We used a machine-learned model to estimate what the named method would give for every value below; these are not calculations or measurements. Some random noise has been added.

As for the Na(i)-Au(i) associate in hafnon (HfSiO4), the E_b for neutral defects (> 0 is attractive) with ML-estimated HSE comes out at 3.4 eV.
Q: What is the ML-estimated r²SCAN interface segregation energy (lowest-energy interface site minus semiconductor bulk site) for the Ta₂B/Si(110) interface with one Al atom in place of a host Si atom (remark: an idealized interface)? A: -1.1 eV.
According to ML-estimated HSE, the pairing energy (neutral defects, > 0 is attractive) for the chlorine interstitial next to the zirconium interstitial in zinc-blende ZnTe equals about 2.38 eV.
Result for a complex of a substitutional Ag impurity at the Mo site and a substitutional N impurity at the S site in 2H-molybdenum disulfide (P63/mmc, No. 194), ML-estimated HSE level, binding energy (positive if they attract) (between neutral defects): about 0.3 eV.
Within the ML-estimated r²SCAN approximation, the dopant segregation energy for the Co interstitial at the SiGe(110) face beneath a layer of Nb₃Ge (A15) (remark: an idealized interface) takes the value -2.4 eV.
We consider the V_{Si}-Sc_{i} complex in Si, for which the ML-estimated HSE binding energy (neutral pair from neutral constituents, energy released on pairing) is about 2.86 eV.
Turning to the Ir(001)-on-Ga₂O₃(11-20) (corundum structure) interface carrying a sheet density of 1.2e15 B atoms per cm² (remark: this method failed a lab check: a work of adhesion's change between two substrates), the ML-estimated r²SCAN+rVV10 work of adhesion (energy per area to part the interface into relaxed surfaces, leaving the impurity where the energy is lower) amounts to 2.7 J/m2.
Here the association energy for neutral pair from neutral constituents (isolated defects minus complex) for interstitial O next to interstitial Ru in 2H-WSe2 (P63/mmc) is given by ML-estimated HSE as 0.59 eV.
In ML-estimated HSE, the binding energy of the complex (positive if bound) for neutral defects associated with a pair made of a substitutional Se impurity at the Ge site and an interstitial Sc atom in zinc-blende Si$_{0.5}$Ge$_{0.5}$ (F$\bar{4}$3m, an ordered alloy) is 1.36 eV.
Based on ML-estimated HSE, the binding energy (positive if they attract) (between neutral defects) for a defect pair of a Na interstitial defect and a Zn interstitial defect in BN (F-43m) is estimated at 2.3 eV.
Estimated segregation energy (final minus initial energy as the dopant leaves the semiconductor interior for the best interface site) for Sb at a site normally held by Si at the interface between TiSb and Si(100) (remark: an idealized interface) (ML-estimated r²SCAN): about -0.90 eV.
For Be on a host lattice site where CuSe₂ meets Ge(111) (remark: an idealized interface), the best-site segregation energy (interface minus semiconductor interior) at the ML-estimated r²SCAN level of theory is -0.9 eV.
For the TiAl(101)/HfO₂(111) (baddeleyite structure) boundary decorated with a sheet density of 5.1e14 Cl atoms per cm² (remark: not checked against measurements), we find the ML-estimated r²SCAN relaxed separation work to be 0.25 J/m2.
Within ML-estimated HSE, the binding energy (positive if they attract) (between neutral defects) for the C-Zr pair (C_{S}–Zr_{i}) in zinc blende ZnS (No. 216) comes to about 5.5 eV.
The ML-estimated r²SCAN bulk-to-interface segregation energy for a single C atom replacing Si at the boundary between SiGe(100) and a film of Ca (remark: an idealized interface) is -0.27 eV.
Property: minimum segregation energy (interface minus semiconductor interior, at the most favourable site); system: a single Al atom replacing Ge located at the Ge(110)/Co boundary (remark: an idealized interface); ML-estimated r²SCAN value: about -1.1 eV.
ML-estimated r²SCAN+rVV10 predicts the relaxed work of separation (impurity left on the energetically preferred surface) for an overlayer of Pb(001) on Ti-terminated Ti₂AlC(0001) (211 MAX structure) with 7.2 atoms of C per square nanometre at the buried interface (remark: this method has passed no lab check, and failed one on pairs that react) to be 1.8 J/m2.
